Estimates from a network trained on simulations (not calculations)

With ML-r2SCAN meta-GGA, we obtain for Cu2 Os7 (P21, #4) an estimated band-gap energy of 0.00 eV.
With ML-r2SCAN meta-GGA, we obtain for Ga10 In1 Pt11 Rh2 (P4/mmm, #123) an estimated band-gap energy of 0.00 eV.
Calculations on Ag5 Al2 Ba1 (Immm, #71) with ML-r2SCAN meta-GGA yield an estimated band-gap energy of 0.00 eV.
With ML-r2SCAN meta-GGA, we obtain for Ga4 Si3 Te1 (Pmm2, #25) an estimated band-gap energy of 0.08 eV.